## KYHP3O10 (R3), C on P's site
ML-r²SCAN with HSE06 band edges results
remark: further charges may be stable
acceptor ionization energy (0/-): 2.42 eV

## silver mercury aluminum telluride AgHg2AlTe4 (No. 121), Mg_Al
ML-r²SCAN+rVV10 with HSE06 band edges results
remark: further charges may be stable
acceptor ionization energy (0/-): 0.02 eV

## lithium tantalum niobium oxide Li3Ta2NbO9 (No. 148), V_Ta
ML-r²SCAN with HSE06 band edges results
remark: further charges may be stable
acceptor ionization energy (0/-): 2.16 eV

## ordered ZnTe0.5Se0.5 (No. 122), V_Se
ML-HSE06 results
remark: further charges may be stable
acceptor ionization energy (0/-): 1.86 eV

## K6Si2O7 (No. 14), Sb_O
ML-DD-RSH-CAM results
remark: further charges may be stable
acceptor ionization energy (0/-): 5.51 eV

## CaAgSbTe3 (No. 11), Cr_Sb
ML-r²SCAN+rVV10 with HSE06 band edges results
remark: further charges may be stable
acceptor ionization energy (0/-): 0.48 eV

## thoreaulite (SnTa2O6), N_O
ML-r²SCAN with HSE06 band edges results
remark: further charges may be stable
acceptor ionization energy (0/-): 0.50 eV

## strontium tin oxide Sr2SnO4 (No. 64), Ni_Sn
ML-HSE06 results
remark: further charges may be stable
acceptor ionization energy (0/-): 1.51 eV

## zinc fluoride ZnF2 (No. 136), O_F
ML-HSE06 results
remark: further charges may be stable
acceptor ionization energy (0/-): 3.22 eV

## C9H8O2S (No. 4), C_H
ML-HSE06 results
remark: further charges may be stable
acceptor ionization energy (0/-): 2.99 eV

## Li2TeO4 (No. 14), N_Te
ML-r²SCAN with HSE06 band edges results
remark: further charges may be stable
acceptor ionization energy (0/-): 2.35 eV

## CaMo4O8(PO4)2 (No. 121), H_i
ML-HSE06 results
remark: further charges may be stable
acceptor ionization energy (0/-): 2.73 eV

## Mg3Se2S (No. 9), N_S
ML-r²SCAN+rVV10 with HSE06 band edges results
remark: further charges may be stable
acceptor ionization energy (0/-): 1.03 eV

## lanthanum palladium sulfide La2Pd2S5 (No. 84), C_S
ML-r²SCAN with HSE06 band edges results
remark: further charges may be stable
acceptor ionization energy (0/-): 1.36 eV

## sodium indium fluoride Na2InF5 (No. 63), F_In
ML-r²SCAN with HSE06 band edges results
remark: further charges may be stable
acceptor ionization energy (0/-): 3.14 eV

## Si2SeS3 (Cm), As on S's site
ML-r²SCAN+rVV10 with HSE06 band edges results
remark: further charges may be stable
acceptor ionization energy (0/-): 2.15 eV